Approximate values from a learned model for real and hypothetical materials (not first-principles results):

## hexagonal MgPt₃S₂ [P6/mmm, hexagonal]
ML-r²SCAN results
transverse contraction ratio: 0.361